Machine-learning estimates, not calculations

- monoclinic HfO2, pair made of lanthanum on the hafnium site and selenium on the oxygen site: ML-predicted HSE06 hybrid DFT (remark: shallow levels aren't counted) (3+/5+) charge transition level below the CBM 4.76 eV